According to ML-r2SCAN, RbAg(NO₃)₂ (space group #14) has a bulk modulus of 23 GPa.